Estimated by a model fitted to DFT

| compound | theory | remark | result |
|---|---|---|---|
| I4/mcm Pt3Ge (112)/F-43m InSb (110) | ML-predicted r²SCAN+rVV10 | this method failed a lab check: work of separation | work of interfacial separation 1.83 J m-2 |
| P63/m AcCl3(10-10) on R-3m YOF(01-12) | ML-predicted r²SCAN+rVV10 | - | work of interfacial separation 0.39 J m-2 |
| I4/mmm Sr4As2O (001)/P213 RuGe (100) | ML-predicted r²SCAN+rVV10 | - | work of interfacial separation 2.02 J m-2 |
| Ce (001)/IrO2 (101) interface | ML-predicted r²SCAN+rVV10 | this method has passed no lab check, and failed one on pairs that react | work of separation (WoS) 5.68 J m-2 |
| P21/c NdS2 (010)/P4/mbm RbAlF4 (001) | ML-predicted r²SCAN+rVV10 | - | work of interfacial separation 0.33 J m-2 |
| Fm-3m Rh2P (111)/P63mc ZnO (11-20) | ML-predicted r²SCAN+rVV10 | this method failed a lab check: work of separation | work of interfacial separation 1.27 J m-2 |
| P-43m Cu3TaTe4 (100)/Fm-3m NaBr (100) | ML-predicted r²SCAN+rVV10 | - | work of interfacial separation 0.45 J m-2 |
| Cmcm Sr3Sn2O7(100) on Pnma CuSbS2(001) | ML-predicted r²SCAN+rVV10 | - | work of interfacial separation 0.62 J m-2 |
| Pm-3n Nb3Te (110)/Fddd Sc2S3 (001) | ML-predicted r²SCAN+rVV10 | this method failed a lab check: work of separation | work of interfacial separation 2 J m-2 |
| F-43m ZnS (110)/Pnma SrTa2O6 (001) | ML-predicted r²SCAN+rVV10 | - | work of interfacial separation 0.56 J m-2 |
| P63/mmc AuSn (0001)/P63/m Si3N4 (10-10) | ML-predicted r²SCAN+rVV10 | this method failed a lab check: work of separation | work of interfacial separation 1.81 J m-2 |
| Fm-3m TbTe(100) on P4/nmm HfSiS(001) | ML-predicted r²SCAN+rVV10 | - | work of interfacial separation 0.64 J m-2 |
| I4/mmm TiAl3 (101)/P63/mmc Tc (10-11) | ML-predicted r²SCAN+rVV10 | - | work of interfacial separation 4.53 J m-2 |
| Pmmn Cu3Al (100)/Fm-3m PbTe (111) | ML-predicted r²SCAN+rVV10 | this method failed a lab check: work of separation | work of interfacial separation 0.77 J m-2 |
| Im-3m Na (110)/P-6m2 LiPd (10-11) | ML-predicted r²SCAN+rVV10 | - | work of interfacial separation 1.02 J m-2 |
| Au (001)/TiO2-terminated BaTiO3 (001) interface | ML-predicted r²SCAN+rVV10 | this method failed a lab check: a work of adhesion's change between two substrates | work of separation (WoS) 0.96 J m-2 |
| C2/c Li3TaO4 (001)/Fdd2 Sr3As4 (110) | ML-predicted r²SCAN+rVV10 | - | work of interfacial separation 0.74 J m-2 |
| Pm-3m FeRh (100)/P42/mnm SnO2 (110) | ML-predicted r²SCAN+rVV10 | this method failed a lab check: work of separation | work of interfacial separation 2.76 J m-2 |
| Fm-3m TaN (100)/P-3m1 Nd2O2Se (0001) | ML-predicted r²SCAN+rVV10 | this method failed a lab check: work of separation | work of interfacial separation 1.38 J m-2 |
| I4/mcm Ta2B (001)/F-43m GaAs (100) | ML-predicted r²SCAN+rVV10 | this method failed a lab check: work of separation | work of interfacial separation 3.31 J m-2 |
| P6/mmm VB2(10-11) on I4/mcm Ta2Ni(110) | ML-predicted r²SCAN+rVV10 | - | work of interfacial separation 4.78 J m-2 |
| Pa-3 MgSe2 (110)/P42/mnm MgF2 (110) | ML-predicted r²SCAN+rVV10 | - | work of interfacial separation 1.09 J m-2 |
| Ia-3 Pr2O3 (110)/P-43m Cu3TaSe4 (110) | ML-predicted r²SCAN+rVV10 | - | work of interfacial separation 1.12 J m-2 |
| P-3m1 ZrTe2(0001) on P-3m1 Nd2O3(01-11) | ML-predicted r²SCAN+rVV10 | this method failed a lab check: work of separation | work of interfacial separation 0.52 J m-2 |